ML estimates for real and hypothetical materials (not first-principles results).

Task: estimate the ML-r2SCAN meta-GGA result for MgMn2CuAs4O16 [P312] (remark: without LO-TO splitting).
Answer: highest zone-center phonon 846 cm-1

Task: estimate the ML-r2SCAN meta-GGA result for Mn₁₂Pd₄AuO₃ [P2₁/m].
Answer: predicted band gap 0.00 eV